These calculated values have been blurred a little, so none is exact

α-quartz SiO2 (P3_221, trigonal), Sn_{Si} by approximate HSE06 → transition level above valence band (0/-1) 5.65 eV
SiC (P63mc), Mo migration by the interstitial mechanism, 4H, charge 0 by approximate HSE06 (remark: The lowest form's or the saddle's largest moves, in the smaller cell and then in HSE06, add up to over 0.8 Å, so HSE06's value is less sure; If the spin changes on the way, to 2 unpaired electrons, the barrier in r2SCAN could be as low as 3.34 eV) → migration barrier (within the (0 0 1) plane) 3.38 eV